ML-HSE06+D3 predicts that SnAlF8 [P-1] has an estimated electronic band gap of 5.02 eV. ML-HSE gives Na9Pu2Cr3Mo8O40 [P-1] an ion-clamped dielectric constant of 3.38. ML-r²SCAN gives AlZn4GaMo10 [I4/mcm] a modulus of rigidity (G) of 102 GPa. ML-r²SCAN predicts that AcMn2Al2SiB4W2 [P1] has a modulus of rigidity (G) of 103 GPa. ML-r2SCAN+rVV10 predicts that tin(100)/zircon-type zirconium silicate (100) (remark: this method failed a lab check) has a work of separation of 0.53 J/m². ML-r2SCAN+rVV10 with HSE06 band edges predicts that a TiP2S6(110) (Fdd2)/lanthanum oxychloride (001) (P4/nmm) stack has a valence band offset of TiP2S6 with respect to LaOCl of 0.92 eV. ML-r2SCAN+rVV10 predicts that LiTaTe2 [P63/mmc] has an average lattice thermal conductivity κL at 300 K without isotope scattering (Boltzmann transport equation, r2SCAN) of 5.1 W/(m·K). ML-HSE predicts that an antimony-on-germanium substitution in Y2GeS5 [P21/c] (remark: further charges may be stable) has a trap level Et − Ev (+/0) of 1.71 eV.